NaCN2H (space group Pbcm); ML-r2SCAN+rVV10; E_form: -0.39 eV per atom